Machine-learning estimates, not calculations

ZB GaAs, vacant As site next to a Mn interstitial / ML-HSE06 / binding energy (positive if they attract) (v_As(+1) + Mn_i(+1) → v_As–Mn_i(+2)): 1.15 eV
monoclinic ZrO2, interstitial vanadium diffusion, +2 charge state / ML-predicted HSE06 / migration barrier: 2.7 eV